Estimates for ideal, clean interfaces

| Formula | Method | Remark | Result |
|---|---|---|---|
| tetragonal CoSn₂(100)/rhombohedral InSe(0001) | ML-predicted r2SCAN+rVV10 | this method failed a lab check: work of separation | work of interfacial separation 0.3 J/m2 |
| cubic TiRu(100)/orthorhombic ScAlN₂(010) [wurtzite (10-10)] | ML-predicted r2SCAN+rVV10 | this method failed a lab check: work of separation | work of interfacial separation 2.48 J/m2 |
| Co2Si-type Ni₂Ge(100)/cubic Laves phase MgCu₂(110) | ML-predicted r2SCAN+rVV10 | - | work of interfacial separation 2.82 J/m2 |
| cementite-type Cr₃C(010)/hexagonal BN(0001) | ML-predicted r2SCAN+rVV10 | this method failed a lab check: work of separation | work of interfacial separation 1.75 J/m2 |
| Cmcm TiSi2(021) on Fd-3m C(110) | ML-predicted r2SCAN+rVV10 | this method failed a lab check: work of separation | work of interfacial separation 3.58 J/m2 |
| cubic In₂O₃(110)/cubic BeSe(110) | ML-predicted r2SCAN+rVV10 | - | work of interfacial separation 2.24 J/m2 |
| anosovite-type Ta₃N₅(110)/hexagonal GaN(112̄0) | ML-predicted r2SCAN+rVV10 | - | work of interfacial separation 1.68 J/m2 |
| Pm-3m LuPd(100) on P-31m CdAs2O6(10-10) | ML-predicted r2SCAN+rVV10 | this method failed a lab check: work of separation | work of interfacial separation 5.64 J/m2 |
| Pm-3m Ti3InN(100) on Pnma TiB(101) | ML-predicted r2SCAN+rVV10 | - | work of interfacial separation 4.47 J/m2 |
| tetragonal MnGa(001)/Cu3Au-type VIr₃(110) | ML-predicted r2SCAN+rVV10 | - | work of interfacial separation 5.36 J/m2 |
| orthorhombic ZrTe₅(010)/tetragonal FePt(101) | ML-predicted r2SCAN+rVV10 | - | work of interfacial separation 1.01 J/m2 |
| orthorhombic ScGe(001)/orthorhombic CrB(010) | ML-predicted r2SCAN+rVV10 | - | work of interfacial separation 3.7 J/m2 |
| hexagonal Sc₂O₂S(0001)/InSe(0001) [P6₃/mmc] | ML-predicted r2SCAN+rVV10 | - | work of interfacial separation 0.23 J/m2 |
| P63/mmc Dy(10-10) on Fd-3m YRh2(111) | ML-predicted r2SCAN+rVV10 | - | work of interfacial separation 3.29 J/m2 |
| α-W(110)/hexagonal Hf(101̄1) | ML-predicted r2SCAN+rVV10 | - | work of interfacial separation 5.11 J/m2 |
| Al3Sc(111) on Na2O(110) (antifluorite structure) | ML-predicted r2SCAN+rVV10 | this method failed a lab check: a work of adhesion's change between two substrates | work of separation (WoS) 1.33 J/m2 |
| CrB-type NiB(010)/hexagonal Ti(101̄1) | ML-predicted r2SCAN+rVV10 | - | work of interfacial separation 4.29 J/m2 |
| hexagonal VB₂(101̄1)/orthorhombic ZrPtGe(001) | ML-predicted r2SCAN+rVV10 | - | work of interfacial separation 3.02 J/m2 |
| tetragonal Ti₂N(111)/orthorhombic Hf₃AlN(001) | ML-predicted r2SCAN+rVV10 | - | work of interfacial separation 3.67 J/m2 |
| FeB-type TiB(001)/α-Co₂Si(001) | ML-predicted r2SCAN+rVV10 | - | work of interfacial separation 4.69 J/m2 |
| tetragonal Nb₃Si(100)/orthorhombic GeAsSe(001) | ML-predicted r2SCAN+rVV10 | this method failed a lab check: work of separation | work of interfacial separation 2.12 J/m2 |
| face-centered cubic Pt(100)/rhombohedral NaLuS₂(101̄4) | ML-predicted r2SCAN+rVV10 | this method failed a lab check: work of separation | work of interfacial separation 1.72 J/m2 |
| cubic HfW₂(111)/InSe(0001) [P6̄m2] | ML-predicted r2SCAN+rVV10 | this method failed a lab check: work of separation | work of interfacial separation 2.3 J/m2 |
| Cd(0001)–PtSi(111) interface | ML-predicted r2SCAN+rVV10 | this method has passed no lab check, and failed one on pairs that react | work of separation (WoS) 1.66 J/m2 |
| R-3m PtCoO2(0001) on P4/nmm SmSF(001) | ML-predicted r2SCAN+rVV10 | this method failed a lab check: work of separation | work of interfacial separation 2.68 J/m2 |
| Pm-3n W(110) on Fm-3m Ag(111) | ML-predicted r2SCAN+rVV10 | - | work of interfacial separation 3.16 J/m2 |
| CuAu-I-type MnPt(001)/orthorhombic Rb₂Se₃(010) | ML-predicted r2SCAN+rVV10 | this method failed a lab check: work of separation | work of interfacial separation 1.33 J/m2 |
| Fm-3m Rb2O(111) on R-3m LiCoO2(0001) | ML-predicted r2SCAN+rVV10 | - | work of interfacial separation 1.46 J/m2 |
| cubic ZrN(100)/tetragonal Sr₂ZnN₂(110) | ML-predicted r2SCAN+rVV10 | this method failed a lab check: work of separation | work of interfacial separation 1.47 J/m2 |
| FeB-type TiB(001)/cubic MgSe(100) | ML-predicted r2SCAN+rVV10 | this method failed a lab check: work of separation | work of interfacial separation 1.44 J/m2 |
| hexagonal NbSe₂(0001)/cubic LiI(100) | ML-predicted r2SCAN+rVV10 | this method failed a lab check: work of separation | work of interfacial separation 0.25 J/m2 |
| tetragonal Pt₂Si(101)/hexagonal NbN(101̄2) | ML-predicted r2SCAN+rVV10 | - | work of interfacial separation 3.61 J/m2 |